Machine-learning estimates (not calculations):

Compound & Symmetry & Case & Functional & Remark & Result \\
\hline
AcCsS$_{2}$ & No. 194 & interstitial H atom & an ML model of the study of a defect (r²SCAN+rVV10, against HSE06's band edges) & further charges may be stable & formation energy of the defect with the Fermi level at mid-gap, under growth conditions that favour it 1.3 eV \\
BeNaB$_{3}$O$_{6}$ & No. 33 & - & ML-r2SCAN & - & ΔH$_{f}$ -2.6 eV atom⁻¹ \\
Sc$_{3}$SbSe$_{2}$ & No. 166 & - & ML-PBEsol & - & ΔH$_{f}$ -1.5 eV atom⁻¹ \\
In$_{0.8125}$Ga$_{0.1875}$As$_{0.75}$P$_{0.25}$/Ga$_{0.0625}$In$_{0.9375}$P heterojunction, strained to GaSb (001) & - & - & ML-HSE06 + SOC & this method failed a lab check & barrier height for electrons going from In$_{0.8125}$Ga$_{0.1875}$As$_{0.75}$P$_{0.25}$ to In$_{0.9375}$Ga$_{0.0625}$P 0.3 eV \\
Mg$_{5}$Cs$_{6}$Br$_{2}$Cl$_{14}$ & No. 107 & - & ML-r2SCAN & - & r2SCAN electronic dielectric constant 2.7 \\
a-Hf–Sc–Al–O (20.8 at.% Hf, 7.9 at.% Sc, 7.2 at.% Al and 64.2 at.% O) & - & - & ML-r2SCAN & a learned potential made the glass & static relative permittivity ε$_{r}$ 18 \\
Sn$_{5}$In$_{2}$Sr & No. 71 & - & ML-r2SCAN & - & plasma frequency ω$_{p}$ 5.9 eV \\
Cd$_{0.8125}$Zn$_{0.1875}$Se/GaSb$_{0.75}$As$_{0.25}$ heterojunction, strained to InP (001) & - & - & ML-HSE06 + SOC & this method failed a lab check & barrier height for holes going from Zn$_{0.1875}$Cd$_{0.8125}$Se to GaAs$_{0.25}$Sb$_{0.75}$ -1.4 eV \\
GaP$_{0.25}$As$_{0.75}$/Al$_{0.8125}$Ga$_{0.1875}$As$_{0.75}$Sb$_{0.25}$ heterojunction, strained to GaAs (001) & - & - & ML-HSE06 + SOC & this method failed a lab check & barrier height for holes going from GaAs$_{0.75}$P$_{0.25}$ to Al$_{0.8125}$Ga$_{0.1875}$As$_{0.75}$Sb$_{0.25}$ -0.1 eV \\
PdZnSr$_{3}$O$_{6}$ & No. 167 & - & ML-r2SCAN & without LO-TO splitting & highest optical phonon frequency at Γ 610 cm-1 \\
Ac$_{4}$N$_{2}$Se$_{2}$S & No. 216 & - & ML-r²SCAN+rVV10 & - & hole effective mass m$_{h}$* 1.3 mₑ \\
monolayer SnS$_{2}$/Cu(110) interface & - & - & ML-r²SCAN+rVV10 with HSE06 band edges & this method failed a lab check & φ$_{Bn}$ 0.6 eV \\
Ca$_{2}$PI(0001) deposited on MgF$_{2}$(100), coincidence cell 2 & - & - & ML-r²SCAN+rVV10 with HSE06 band edges & - & barrier height for holes going from Ca$_{2}$PI to MgF$_{2}$ 5.8 eV \\
amorphous Hf$_{0.6}$Al$_{0.4}$O$_{1.54}$N$_{0.17}$ gate dielectric on GaN & - & - & ML-r²SCAN with hybrid band edges & a learned potential made the glass; this method failed a lab check & electron barrier height 1.9 eV \\
Ga$_{0.8125}$In$_{0.1875}$As/GaSb$_{0.375}$As$_{0.625}$ heterojunction, strained to In$_{0.3125}$Ga$_{0.6875}$As$_{0.9375}$P$_{0.0625}$ (001) & - & - & ML-HSE06 + SOC & this method failed a lab check & barrier height for holes going from In$_{0.1875}$Ga$_{0.8125}$As to GaAs$_{0.625}$Sb$_{0.375}$ -0.4 eV \\
Na$_{2}$HgO$_{2}$(001)/AgGaS$_{2}$(101) interface & - & - & ML-r²SCAN+rVV10 & this method failed a lab check & W$_{sep}$ 0.5 J/m2 \\